Neural-network predictions

ML-HSE06 on a learned potential's paths gives rubidium vacancy (V(Rb)) diffusion in RbBa2GaSe4 [Pnma] (ion charge: 1, path: the easiest) a migration barrier of 0.59 eV.
ML-r2SCAN on a learned potential's paths predicts that Co migration by the interstitial mechanism in RuCo [Pm-3m] (path: the easiest) has a migration barrier of 0.44 eV.
ML-r2SCAN on a learned potential's paths predicts that lanthanum vacancy (V(La)) diffusion in LaGaO3 [Pnma] (ion charge: 3, path: the easiest) has a migration barrier of 3.63 eV.
ML-HSE06 on a learned potential's paths gives Cu migration by the vacancy mechanism in Dy2CuTi4O12 [P-1] (charge: 2, path: the easiest) a migration barrier of 1.54 eV.
ML-r2SCAN on a learned potential's paths gives yttrium vacancy (V(Y)) diffusion in Y2S3 [Ia-3] (ion charge: 3, path: the easiest) a migration barrier of 1.56 eV.
ML-r2SCAN on a learned potential's paths predicts that arsenic vacancy (V(As)) diffusion in InBAsP [P-1] (path: the easiest) has a migration barrier of 1.66 eV.
ML-r2SCAN on a learned potential's paths predicts that germanium vacancy (V(Ge)) diffusion in Zr2Ge3 [Cmcm] (path: the easiest) has a migration barrier of 0.39 eV.
ML-r2SCAN on a learned potential's paths predicts that Co(i) diffusion in PdCo [Pm-3m] (path: the easiest) has a migration barrier of 0.33 eV.
ML-r2SCAN on a learned potential's paths predicts that gallium vacancy (V(Ga)) diffusion in Zr15GaMoN20 [Cm] (path: the easiest) has a migration barrier of 2.70 eV.
ML-r2SCAN on a learned potential's paths gives thorium vacancy (V(Th)) diffusion in Th2P [I4/mcm] (path: the easiest) a migration barrier of 1.15 eV.
ML-r2SCAN on a learned potential's paths predicts that carbon vacancy (V(C)) diffusion in C24H20Cl2O2 [P-1] (ion charge: 2, path: the easiest) has a migration barrier of 0.98 eV.
ML-r2SCAN on a learned potential's paths predicts that Mn migration by the vacancy mechanism in FeMn [Cmcm] (path: the easiest) has a migration barrier of 0.90 eV.
ML-r2SCAN on a learned potential's paths gives B migration by the vacancy mechanism in La3B2 [C2/m] (path: the easiest) a migration barrier of 1.65 eV.
ML-HSE06 on a learned potential's paths gives oxygen vacancy (V(O)) diffusion in SnTiO4 [P-1] (ion charge: -2, path: the easiest) a migration barrier of 0.94 eV.
ML-HSE06 on a learned potential's paths gives hydrogen vacancy (V(H)) diffusion in Tb(SH)S [P21/m] (ion charge: 2, path: the easiest) a migration barrier of 0.69 eV.
ML-HSE06 on a learned potential's paths predicts that V migration by the vacancy mechanism in Mg2VO3 [Fddd] (charge: 2, path: the easiest) has a migration barrier of 2.01 eV.
ML-r2SCAN on a learned potential's paths gives oxygen vacancy (V(O)) diffusion in BaNi3Ti4O12 [P4/mmm] (ion charge: -2, path: the easiest) a migration barrier of 0.76 eV.
ML-HSE06 on a learned potential's paths gives manganese vacancy (V(Mn)) diffusion in MnSiO3 [P-1] (ion charge: 2, path: the easiest) a migration barrier of 1.01 eV.
ML-r2SCAN+rVV10 on a learned potential's paths gives Sb(i) diffusion in GaSb [F-43m] (path: the easiest) a migration barrier of 0.32 eV.
ML-r2SCAN+U on a learned potential's paths gives Ba migration by the vacancy mechanism in Ba4Mn3O10 [Cmce] (charge: 2, path: the easiest) a migration barrier of 2.03 eV.
ML-r2SCAN on a learned potential's paths gives Pb migration by the vacancy mechanism in Ba2PbTiO6 [Cm] (charge: 1, path: the easiest) a migration barrier of 2.49 eV.
ML-r2SCAN on a learned potential's paths predicts that Ag(i) diffusion in wurtz-stannite Ag2CdSnS4 (ion charge: 1, path: the easiest) has a migration barrier of 0.18 eV.
ML-r2SCAN+U on a learned potential's paths gives Ac migration by the interstitial mechanism in AcNb2O6 [Pbcn] (charge: 2, path: the easiest) a migration barrier of 1.90 eV.
ML-r2SCAN+U on a learned potential's paths gives fluorine vacancy (v(F)) diffusion in V4FeO4F10 [P-6m2] (ion charge: -1, path: the easiest) a migration barrier of 0.57 eV.
ML-r2SCAN+U on a learned potential's paths gives oxygen vacancy (V(O)) diffusion in La5Ni3O12 [P42/nnm] (path: the easiest) a migration barrier of 0.73 eV.
ML-r2SCAN on a learned potential's paths gives Ge(i) diffusion in Cu2NiGe [Pmmn] (path: the easiest) a migration barrier of 0.45 eV.
ML-HSE06 on a learned potential's paths predicts that Cd(i) diffusion in Cd4Se3S [P63mc] (ion charge: 1, path: the easiest) has a migration barrier of 0.50 eV.
ML-r2SCAN on a learned potential's paths gives calcium vacancy (v(Ca)) diffusion in LiCa2VW5O14 [Pbcm] (ion charge: 2, path: the easiest) a migration barrier of 1.49 eV.
ML-HSE06 on a learned potential's paths gives lutetium vacancy (V(Lu)) diffusion in LuTaO4 [C2/c] (ion charge: 3, path: the easiest) a migration barrier of 3.12 eV.
ML-r2SCAN on a learned potential's paths predicts that Ca(i) diffusion in Ca3SiO [Imma] (ion charge: 2, path: the easiest) has a migration barrier of 0.21 eV.
ML-r2SCAN on a learned potential's paths gives polonium vacancy (V(Po)) diffusion in HfCo3Ni5Po2 [R3m] (path: the easiest) a migration barrier of 1.19 eV.
ML-HSE06 on a learned potential's paths predicts that germanium vacancy (V(Ge)) diffusion in Pm2GeO5 [P21/c] (ion charge: 2, path: the easiest) has a migration barrier of 1.69 eV.